ML-r²SCAN gives tetragonal V4WCr5 (P4/mmm, tetragonal) a R(450 nm) of 58.9 %.
ML-r²SCAN predicts that tetragonal NiCuAs (P4/nmm, tetragonal) has an unscreened free-electron (Drude) plasma energy of 5.65 eV.